According to ML-r2SCAN+rVV10 shifted to the HSE06 gap, Cs4RbTl3Br8 (space group R-3m) has a n_o(589 nm) of 1.84.
At the ML-r2SCAN+rVV10 shifted to the HSE06 gap level, FrPaCl₆ (francium protactinium chloride) (space group No. 166) shows a n_o(589 nm) of 1.81.
According to ML-r2SCAN+rVV10 shifted to the HSE06 gap, WMo₂S₆ (tungsten molybdenum sulfide) (space group No. 187) has a n_o(589 nm) of 4.63.
According to ML-r2SCAN shifted to the HSE06 gap, ZrLiBa₂K₃H₁₂ (space group No. 82) has a n_o(589 nm) of 1.94.
At the ML-r2SCAN shifted to the HSE06 gap level, Li₈ZrO₆ (lithium zirconium oxide) (space group No. 185) shows a n_o(589 nm) of 1.74.
According to ML-r2SCAN shifted to the HSE06 gap + spin-orbit coupling, Cu₂GeI₄ (space group No. 164) has a n_o(589 nm) of 3.00.
At the ML-r2SCAN shifted to the HSE06 gap + spin-orbit coupling level, BiTeF (space group No. 186) shows a n_o(589 nm) of 4.07.
At the ML-r2SCAN shifted to the HSE06 gap + spin-orbit coupling level, Pa₄KCs₃O₁₀F₄ (space group No. 139) shows a n_o(589 nm) of 1.83.
At the ML-r2SCAN shifted to the HSE06 gap level, CoBa₂SeO₆ (space group No. 87) shows a n_o(589 nm) of 2.16.
According to ML-r2SCAN shifted to the HSE06 gap, CsLiMgS₂ (cesium lithium magnesium sulfide) (space group No. 119) has a n_o(589 nm) of 2.02.
At the ML-r2SCAN+rVV10 shifted to the HSE06 gap level, AgBrCl₂ (space group No. 166) shows a n_o(589 nm) of 1.98.
At the ML-r2SCAN shifted to the HSE06 gap level, Ti₂Ta₃Si₃SN₁₁ (space group No. 164) shows a n_o(589 nm) of 3.18.